Estimates, from a fitted model

ML-estimated bulk modulus [GPa]:
ReRuCoSb = 230
La4Co3O8 = 120
H₃PbC₂SeN₃O₄ = 25
SrBe₂Bi₂ = 49
Cu₃In = 120
Gd₄AlIr = 63
Pt₀.₄Ru₀.₆ = 290
RuFeO₃ = 230
KAlS₂ = 27
FeBrO [Pmmn] = 33
Al₀.₈₉B₁.₉₆Pd₀.₀₄ = 180
Zr₀.₂₆Nb₀.₇₄N = 280
SrMnB₄ = 150
I₂O₇ = 28
Rh0.99Co0.01 = 270
Cu(ClO₃)₂ = 19
NiIrP = 230
Te13S2 = 19
NaTi₂SbO₆ = 90
Yb₂.₉₁In₀.₀₉Se₄ = 66
Ru2N = 310
BaNaF₃ = 55
Na₀.₉₅Ag₀.₀₅SbS₂ [I4̄2d] = 25
Ir₀.₉Cr₀.₁O₂ = 290